Estimated by a model fitted to DFT

According to ML-predicted DFT (r2SCAN), V$_{\mathrm{Al}}$-mediated Re$_{\mathrm{Al}}$ diffusion in θ-Al$_2$O$_3$ in C2/m, monoclinic (triply negative) has a migration barrier of 2.81 eV.

At the surrogate DFT (r2SCAN) level, S migration by the vacancy mechanism in SiC in F-43m (3C, on Si's site, paired with a vacancy of Si, charge -1) shows a migration barrier of 4.5 eV.

At the surrogate DFT (r2SCAN) level, Hf migration by the interstitial mechanism in SnO2 in P42/mnm (rutile, charge +2) shows a migration barrier of 1.88 eV.

According to ML-estimated DFT (r2SCAN), V$_{\mathrm{O}}$-mediated I$_{\mathrm{O}}$ diffusion in rutile O$_2$Ti in P4$_2$/mnm, tetragonal (triply positive) has a migration barrier of 2.05 eV.

At the estimated hybrid DFT (HSE06) level, N migration by the interstitial mechanism in ZnS in F-43m (zinc-blende, charge 0) shows a migration barrier of 1.62 eV.

At the ML-predicted DFT (r2SCAN) level, Fe interstitial migration in garnet Al$_5$O$_{12}$Y$_3$ in Ia$\bar{3}$d, cubic (net charge 0) shows a migration barrier of 0.48 eV.

At the ML-predicted hybrid DFT (HSE06) level, I interstitial migration in polar orthorhombic HfO$_2$ in Pca2$_1$, orthorhombic (singly negative) shows a migration barrier of 1.11 eV.

At the ML-estimated DFT (r2SCAN) level, vanadium migration by the interstitial mechanism in AlAs in F-43m (zinc-blende, charge 0) shows a migration barrier of 1.49 eV.

At the ML-hybrid DFT (HSE06) level, V$_{\mathrm{Ga}}$-mediated Mn$_{\mathrm{Ga}}$ diffusion in β-Ga$_2$O$_3$ in C2/m, monoclinic (triply negative) shows a migration barrier of 2.12 eV.

At the surrogate hybrid DFT (HSE06) level, Pd interstitial migration in zincblende SeZn in F$\bar{4}$3m, cubic (net charge 0) shows a migration barrier of 0.43 eV.

According to surrogate hybrid DFT (HSE06), Co interstitial migration in wurtzite OZn in P6$_3$mc, hexagonal (net charge 0) has a migration barrier of 0.5 eV.

According to ML-predicted hybrid DFT (HSE06), Sb interstitial migration in rutile GeO$_2$ in P4$_2$/mnm, tetragonal (singly positive) has a migration barrier of 1 eV.

At the ML-predicted DFT (r2SCAN) level, Al interstitial migration in zincblende TeZn in F$\bar{4}$3m, cubic (triply positive) shows a migration barrier of 1.19 eV.

At the surrogate DFT (r2SCAN) level, Bi migration by the interstitial mechanism in MgO in Fm-3m (rock-salt, charge +5) shows a migration barrier of 3.67 eV.

According to ML-predicted hybrid DFT (HSE06), V$_{\mathrm{Zr}}$-mediated Al$_{\mathrm{Zr}}$ diffusion in tetragonal O$_2$Zr in P4$_2$/nmc, tetragonal (net charge -5) has a migration barrier of 2.59 eV.

According to ML-DFT (r2SCAN), V$_{\mathrm{Ti}}$-mediated C$_{\mathrm{Ti}}$ diffusion in rocksalt NTi in Fm$\bar{3}$m, cubic has a migration barrier of 3.45 eV.

At the ML-estimated DFT (r2SCAN) level, S interstitial migration in zincblende CdTe in F$\bar{4}$3m, cubic (net charge 0) shows a migration barrier of 0.57 eV.

According to ML-estimated DFT (r2SCAN), La interstitial migration in hexagonal BN in P6$_3$/mmc, hexagonal (triply positive) has a migration barrier of 0.81 eV.

At the surrogate DFT (r2SCAN) level, Mn interstitial migration in rhombohedral AlLaO$_3$ in R$\bar{3}$c, rhombohedral (net charge 0) shows a migration barrier of 1.4 eV.

At the ML-estimated DFT (r2SCAN) level, Fe interstitial migration in wurtzite BeO in P6$_3$mc, hexagonal (doubly positive) shows a migration barrier of 1.67 eV.

According to ML-predicted DFT (r2SCAN), Lu interstitial migration in zincblende InP in F$\bar{4}$3m, cubic (triply positive) has a migration barrier of 1.68 eV.

According to surrogate DFT (r2SCAN), Sb interstitial migration in bulk 2H-S$_2$W in P6$_3$/mmc, hexagonal (singly negative) has a migration barrier of 0.97 eV.

According to ML-predicted hybrid DFT (HSE06), Pt interstitial migration in tetragonal OSn in P4/nmm, tetragonal (singly positive) has a migration barrier of 0.84 eV.

According to ML-DFT (r2SCAN), V$_{\mathrm{O}}$-mediated Se$_{\mathrm{O}}$ diffusion in hexagonal La$_2$O$_3$ in P$\bar{3}$m1, trigonal (net charge 0) has a migration barrier of 2.89 eV.